CdCu₂GeTe₂Se₂ (Fmm2), sulfur-on-selenium substitution, at the chemical potential limit most favorable to the defect by ML-r²SCAN+rVV10 with HSE06 band edges (remark: further charges may be stable) → formation energy with the Fermi level at midgap 0.2 eV